# Predictions of a model fitted to DFT for possibly hypothetical materials (not first-principles results)

ErPdSi [Pmmn] / ML-r2SCAN / K0 125 GPa
MnNbCoSiNi2 [P-1] / ML-r2SCAN / K0 188 GPa
Ti2Al3Fe2CoSi2 [I4mm] / ML-r2SCAN / K0 171 GPa
K2ThBe2Si2Au4S11 [P21/c] / ML-r2SCAN / K0 30.1 GPa